Estimated by a model fitted to DFT

Calculations on the +2 state of Te on C moving with a neighbouring V_C in diamond with ML-predicted r2SCAN yield a hopping barrier for long-range diffusion of 11.02 eV.